formula  symmetry  system  theory  remark  result
(0001) trigonal Au3RbS2 surface  P-3m1  -  ML-r²SCAN+rVV10  -  valence band maximum below the vacuum level 4.00 eV
orthorhombic ZnCu2GeS4  Pmn21  gallium on the germanium site (Ga_Ge), growth conditions giving the lowest defect formation energy  ML-r²SCAN with HSE06 band edges  further charges may be stable  formation energy with the Fermi level at midgap 0.10 eV